Rough figures, taken from calculations and perturbed at random

A complex of fluorine at an oxygen site and a missing silicon atom in hafnon, HfSiO4 was studied in approximate HSE06 (remark: F_O–v_Si(+1) can rearrange into a lower defect; the host may rearrange around F_O–v_Si(+1); F_O–v_Si can rearrange into a lower defect; v_Si(0) can rearrange into a lower defect; v_Si can rearrange into a lower defect), where its energy lowering upon pairing, F_O(+1) + v_Si(0) → F_O–v_Si(+1) equals 2.52 eV.
Within approximate HSE06, W in place of one Hf atom paired with a H_i interstitial in monoclinic HfO2 (space group P21/c) is found to have a complex binding energy with E_F at mid-gap of -0.01 eV.
Within approximate HSE06, one Sc atom in place of a host Al atom adjacent to a vacancy on the N sublattice in wurtzite AlN is found to have a binding energy (positive if they attract) (Sc_Al(0) + v_N(+2) → Sc_Al–v_N(+2)) of 0.41 eV.
A scandium atom occupying a gallium site next to a V_N vacancy in wurtzite GaN was studied in approximate HSE06, where its binding energy associated with Sc_Ga(0) + v_N(+1) → Sc_Ga–v_N(+1) equals -0.38 eV.
Within approximate HSE06, the nearest-neighbour pair of the K_i defect and Sn at a site normally held by Si in α-quartz SiO2 (remark: the host may rearrange around Sn_Si–K_i(-1); the host may rearrange around K_i(-1)) is found to have a binding energy of the complex formed via Sn_Si(0) + K_i(-1) → Sn_Si–K_i(-1) of 4.84 eV.